A dilute Al dopant in Zn (space group I4/mmm) was studied in ML-DFT (r2SCAN), where its heat of solution from its element equals 0.13 eV.

A dilute Nb dopant in bct In was studied in ML-DFT (r2SCAN), where its heat of solution from its element equals 1.20 eV.

A dilute Ba dopant in bcc V was studied in ML-DFT (r2SCAN), where its heat of solution from its element equals 5.44 eV.

Within ML-r2SCAN+rVV10, dilute F at a substitutional site (FC) in C (space group P63/mmc) is found to have a heat of solution from its element of 4.60 eV.